# Surrogate-model predictions for real and hypothetical materials (not calculations)

We ran ML-HSE06 on a Nb-on-Ga antisite (Nb_Ga) in Ba2GaNbO6 in Fm-3m, no. 225 (remark: further charges may be stable) and found that its trap level E_t − E_v (1-/0) is 4.03 eV.